# Properties predicted by machine learning for possibly hypothetical materials

Within ML-DFT-r2SCAN, AlZn$_{2}$Hf (001) (P4/mmm, tetragonal) is found to have an E$_{ad}$ of F using r²SCAN of -2.14 eV.
Mo$_{6}$NbSe$_{8}$ (0001) (R$\bar{3}$, rhombohedral) was studied in ML-DFT-r2SCAN, where its E$_{ads}$ of CO (r2SCAN) equals -1.40 eV.
TiOs$_{2}$Si (331) (Fm$\bar{3}$m, cubic) was studied in ML-RPBE, where its adsorption energy of atomic hydrogen at the GGA-RPBE level equals -0.74 eV.
barium tetrapolyphosphate (11$\bar{3}$) (P$\bar{1}$, triclinic) was studied in ML-RPBE, where its adsorption energy of atomic hydrogen at the GGA-RPBE level equals 1.54 eV.
Within ML-RPBE, In$_{5}$NbHf$_{4}$ (110) (I4/m, tetragonal) is found to have an adsorption energy of OOH calculated with the RPBE functional of 2.48 eV.
Within ML-DFT-r2SCAN, Sn$_{2}$Ti$_{4}$CO (10$\bar{1}$2) (P$\bar{3}$m1, trigonal) is found to have an E$_{ad}$ of S using r²SCAN of -2.86 eV.
Within an ML model of the study of adsorption in HSE06 (starting from r2SCAN's structures), Pd$_{3}$MgB (100) (Pm$\bar{3}$m, cubic) is found to have a H adsorption energy (HSE06) of -0.44 eV.
Fe$_{4}$HfAs$_{2}$ (100) (P4$_{2}$/mnm, tetragonal) was studied in ML-RPBE, where its adsorption energy of atomic chlorine at the GGA-RPBE level equals -1.89 eV.